Machine-learning estimates, not calculations

## LaAlO3 in R-3c, Be migration by the interstitial mechanism, rhombohedral, charge +2
ML-r2SCAN results
migration barrier: 1.17 eV

## rhombohedral YOF, Ar interstitial with charge 0
surrogate r2SCAN results
migration barrier: 1.33 eV

## ZrO2, mobile interstitial As, q = +3, monoclinic
ML-predicted r2SCAN results
migration barrier: 2.6 eV

## HfO2, vacancy-assisted C on Hf sites (with V_Hf) in charge state -4, polar orthorhombic
ML-HSE06 results
energy barrier for diffusion (excluding formation): 3.17 eV

## Y2O3, 0 state of interstitially diffusing S, bixbyite
ML-predicted HSE06 results
rate-limiting migration barrier: 1.35 eV

## NiSi in Pnma, W(Si) diffusing via V(Si), orthorhombic
estimated r2SCAN results
migration barrier: 1.96 eV

## rutile TiO2, interstitially diffusing Mn carrying total charge +2
surrogate HSE06 results
diffusion barrier: 1.06 eV

## SiC in F-43m, Sn_Si–V_Si pair carrying total charge -2, 3C
ML-predicted r2SCAN results
migration barrier: 3.7 eV

## ZnTe, interstitial Al atom in the 0 charge state, zinc-blende
estimated HSE06 results
migration energy: 0.98 eV

## SiO2, Ag(i)^+2, α-quartz
surrogate r2SCAN results
hopping barrier for long-range diffusion: 0.16 eV

## GaAs in F-43m, F migration by the vacancy mechanism, zinc-blende, on As's site, paired with a vacancy of As, charge +3
estimated r2SCAN results
diffusion barrier: 2.27 eV

## fcc Ni, Ru_Ni + V_Ni complex
surrogate r2SCAN results
migration barrier: 1.36 eV

## LiTaO3 in R3c, interstitial Co diffusion, rhombohedral, charge +3
estimated HSE06 results
migration barrier: 2.48 eV

## fcc Pt, vacancy-mediated Ag_Pt (V_Pt partner)
ML-r2SCAN results
rate-limiting migration barrier: 1.43 eV

## CdTe, Si_int in charge state +2, zinc-blende
ML-estimated HSE06 results
migration enthalpy: 0.77 eV

## GaSb in F-43m, Ti migration by the vacancy mechanism, zinc-blende, on Ga's site, paired with a vacancy of Ga, charge -2
ML-predicted r2SCAN results
rate-limiting migration barrier: 1.79 eV

## wurtzite BeO, interstitial W atoms carrying total charge +2
ML-estimated r2SCAN results
long-range migration barrier: 2.26 eV

## zinc-blende ZnSe, W_Zn bound to a nearest-neighbour Zn vacancy with charge 0
ML-predicted r2SCAN results
migration energy: 1.91 eV

## Y3Al5O12 in Ia-3d, Be interstitial in the +2 charge state, garnet
surrogate r2SCAN results
migration barrier: 0.86 eV

## In2O3 in Ia-3, Te migration by the interstitial mechanism, bixbyite, charge +6
estimated HSE06 results
energy barrier for diffusion (excluding formation): 2.12 eV

## hexagonal La2O3, P_O–V_O complex carrying total charge +3
ML-HSE06 results
hopping barrier for long-range diffusion: 1.52 eV

## rutile GeO2, Pt(i) with charge +2
surrogate r2SCAN results
migration barrier: 1.28 eV

## Al2O3 in C2/m, K_Al-V_Al pair, q = -5, θ-phase
ML-predicted r2SCAN results
energy barrier for diffusion (excluding formation): 2.84 eV

## BN in F-43m, migration of interstitial Pd, zinc-blende, charge +1
estimated HSE06 results
energy barrier for diffusion (excluding formation): 1.09 eV

## zinc-blende BAs, interstitial Cr atom, q = +3
ML-predicted r2SCAN results
migration barrier: 2.48 eV

## Sc2O3 in Ia-3, C interstitial [+2], bixbyite
surrogate HSE06 results
kinetic barrier to long-range diffusion: 1.76 eV

## YF3 in Pnma, interstitial Cr in charge state +2, orthorhombic
ML-estimated r2SCAN results
hopping barrier for long-range diffusion: 1.55 eV

## wurtzite ZnO, diffusion of interstitial vanadium, q=+4
estimated HSE06 results
migration barrier: 1.46 eV

## tetragonal tin monoxide in P4/nmm, #129, vanadium diffusing interstitially, +2 charge state
ML-r²SCAN results
migration barrier: 1.08 eV

## GaN in P63mc, Sc(i) in charge state +3, wurtzite
ML-estimated r2SCAN results
hopping barrier for long-range diffusion: 1.69 eV

## fcc Rh, Au_Rh–V_Rh complex
surrogate r2SCAN results
diffusion barrier: 1.85 eV

## HfSiO4 in I41/amd, W interstitial, q = +3, zircon-type
surrogate r2SCAN results
kinetic barrier to long-range diffusion: 1.09 eV